Estimates from a network trained on simulations for known or invented materials:

AcAl3Te6Pt10 in P-6m2, hexagonal by ML-r2SCAN => intraband plasma frequency 2.94 eV
La5VFePt10 intermetallic in Cmme, orthorhombic by ML-r2SCAN => intraband plasma frequency 2.20 eV
Fe2SbTe2 in R-3m, rhombohedral by ML-r2SCAN+rVV10 => intraband plasma frequency 2.92 eV
Ti5CrMn4 intermetallic in P4/mmm, tetragonal by ML-r2SCAN => intraband plasma frequency 4.13 eV
Au2ZnSn in Pmmn by ML-r2SCAN => intraband plasma frequency 6.95 eV
Y4Zr4SiIr3Rh4 in P3m1, trigonal by ML-r2SCAN => intraband plasma frequency 2.65 eV
CoIn8 intermetallic in I422, tetragonal by ML-r2SCAN => plasma energy ħω_p (r2SCAN) 4.47 eV
Zr5Co2Pt intermetallic in I4/mcm, tetragonal by ML-r2SCAN => intraband plasma frequency 2.19 eV
Nb3PdGe2 in Pnma by ML-r2SCAN => intraband plasma frequency 2.38 eV
Sr3MnN4 (strontium manganese nitride) in P1, triclinic by ML-r2SCAN => plasma energy ħω_p (r2SCAN) 0.39 eV
LiPd2Si (lithium palladium silicide) in I4/mmm, tetragonal by ML-r2SCAN => intraband plasma frequency 6.74 eV
Y10As5Se4 in C2/m, monoclinic by ML-r2SCAN+rVV10 => intraband plasma frequency 3.05 eV
HfAl5Fe2Rh5 intermetallic in C2, monoclinic by ML-r2SCAN => intraband plasma frequency 2.52 eV
CaRuZnGa2 in Imm2 by ML-r2SCAN => intraband plasma frequency 4.46 eV
VSi in Immm by ML-r2SCAN => intraband plasma frequency 2.79 eV
La2Al2BiAs in P4/mmm by ML-r2SCAN => intraband plasma frequency 4.14 eV
CaB2Mo3PdPt3 in P6/mmm, hexagonal by ML-r2SCAN => intraband plasma frequency 3.84 eV
CrCoGa2 in P21/c by ML-r2SCAN => plasma energy ħω_p (r2SCAN) 1.54 eV
CrFeGa in Cmmm by ML-r2SCAN => intraband plasma frequency 2.94 eV
ZnCu6H2Pd in P3m1 by ML-r2SCAN, from the Fermi surface => average unscreened plasma frequency 6.36 eV
Cr3Fe4Co2Cu6Ru5 in P4/m by ML-r2SCAN => intraband plasma frequency 2.91 eV
Sc2NiPt3Ge4 (scandium nickel platinum germanide) in P-4m2, tetragonal by ML-r2SCAN => intraband plasma frequency 4.38 eV
HoU13 in Fm-3c by ML-r2SCAN => intraband plasma frequency 2.97 eV
Pd4Mn2InSn in P4/mmm by ML-r2SCAN => intraband plasma frequency 6.30 eV
Ta3V3GaSn intermetallic in P-1, triclinic by ML-r2SCAN => intraband plasma frequency 2.05 eV
TbAu2Si2 in Pmmm by ML-r2SCAN => intraband plasma frequency 4.58 eV
Lu2GaSi (lutetium gallium silicide) in Cmcm, orthorhombic by ML-r2SCAN => intraband plasma frequency 3.41 eV
Ca2Ag4Zn3Al intermetallic in P-4m2, tetragonal by ML-r2SCAN => intraband plasma frequency 5.61 eV
Bi2Au4ZnIn3 intermetallic in P-4m2, tetragonal by ML-r2SCAN => intraband plasma frequency 5.39 eV
Ir2Ni4Al3Mn2Hf3 in P4/mmm, tetragonal by ML-r2SCAN => intraband plasma frequency 2.75 eV
ZrTi2Zn3 in P4/mmm by ML-r2SCAN => intraband plasma frequency 2.07 eV
TiNb2Te4 (titanium niobium telluride) in C2/m, monoclinic by ML-r2SCAN => intraband plasma frequency 1.57 eV